crystal  symmetry  system  method  remark  result
CuLa2SnC  P4/mmm  -  ML-DFT (r2SCAN)  -  incompressibility 77 GPa
amorphous Ge22As11Se22Ag45  -  -  ML-r2SCAN+rVV10  a learned potential made the glass  gravimetric density 7.10 g/cm3
ScRh<sub>3</sub> contact to InGaP<sub>2</sub>(001)  -  -  ML-DFT (r2SCAN)  -  interfacial energy per unit area (γ<sub>int</sub>) -0.69 J/m2
SrNbO<sub>2</sub>N  Pmc2<sub>1</sub>  -  ML-DFT (r2SCAN)  -  m<sub>e</sub>* 0.70 m₀
N  Cmce  N vacancy  ML-hybrid DFT (HSE06)  further charges may be stable  (0/-1) level relative to the valence band maximum 4.42 eV
La2GaSbN  P21/m  -  ML-hybrid DFT (HSE06)  -  estimated band-gap energy 0.00 eV
Na<sub>2</sub>Te(110) covered by NbRu(101), coincidence cell 2  -  -  ML-r2SCAN+rVV10  this method failed a lab check  ideal work of separation 1.22 J/m2
Ba<sub>3</sub>N<sub>2</sub>  R32  -  ML-DFT (r2SCAN)  without LO-TO splitting  highest-frequency Γ mode without LO–TO splitting 382 1/cm
amorphous P<sub>23</sub>S<sub>39</sub>Se<sub>6</sub>Te<sub>32</sub>  -  -  ML-r2SCAN+rVV10  a learned potential made the glass  Young's modulus of elasticity 16.0 GPa
Cs3Rb2Cu5Se10  C2/c  -  ML-hybrid DFT (HSE06)  -  estimated band-gap energy 1.51 eV
ordered Hf<sub>0.2</sub>Ti<sub>0.8</sub>N  I4/mmm  (001) slab  ML-DFT (r2SCAN)  -  γ<sub>surf</sub> 1.44 J/m2
Cr(100) covered by KZnF<sub>3</sub>(110)  -  -  ML-r2SCAN+rVV10  this method failed a lab check  ideal work of separation 1.43 J/m2
V<sub>2</sub>WO<sub>6</sub>  Pbcn  -  ML-DFT (r2SCAN)  -  incompressibility 213 GPa
C<sub>7</sub>Ag<sub>6</sub>CuN<sub>5</sub>  P2<sub>1</sub>  -  ML-hybrid DFT (HSE06)  -  estimated band-gap energy 2.36 eV
Mg<sub>2</sub>CdBe<sub>2</sub>Te<sub>5</sub>  P2<sub>1</sub>  substitutional phosphorus on the tellurium site (P<sub>Te</sub>)  an ML model of the study of a defect (r2SCAN+rVV10, against HSE06's band edges, with one trapped carrier's self-interaction removed)  further charges may be stable  defect formation energy E<sub>f</sub> (E<sub>F</sub> at midgap, most favorable chemical potentials) 0.27 eV
amorphous Sc<sub>0.93</sub>Ti<sub>0.07</sub>O<sub>1.535</sub>  -  -  ML-DFT (r2SCAN)  a learned potential made the glass  per-atom formation energy -3.40 eV per atom
MgAl<sub>2</sub>O<sub>4</sub>  C2  magnesium vacancy diffusion, ion charge: 2, path: the easiest  ML-r2SCAN on a learned potential's paths  -  diffusion barrier 0.86 eV
Tb3ScO6  Ia-3  O migration by the vacancy mechanism, charge: -2, path: the easiest  ML-HSE06 on a learned potential's paths  -  diffusion barrier 0.86 eV
Rb<sub>3</sub>SbO<sub>4</sub>  P4<sub>2</sub>/m  -  ML-r2SCAN+rVV10  -  incompressibility 35.1 GPa
HfFeRhSn  F-43m  (110) slab  ML-BEEF-vdW, on RPBE's structures  -  BEEF-vdW adsorption energy of CH<sub>3</sub> 0.41 eV
Sc3Pt5Cu2  P4/mbm  (102) surface  an ML model of the study of adsorption in HSE06+D4 (starting from r2SCAN's structures)  -  adsorption energy E<sub>ads</sub> of CO calculated using HSE06 with the D4 dispersion correction -1.85 eV
CaSiO<sub>3</sub>  C2/m  (110) slab, from the bulk band edges  ML-DFT (r2SCAN)  -  ionization energy 6.82 eV
Sr<sub>5</sub>Yb<sub>2</sub>ZrIn<sub>2</sub>Sn<sub>3</sub>  P6<sub>3</sub>/mcm  -  ML-DFT (r2SCAN)  -  estimated band-gap energy 0.00 eV
Ag  I4/mmm  dilute Mo solute  ML-DFT (r2SCAN)  -  enthalpy of solution from the pure element 2.68 eV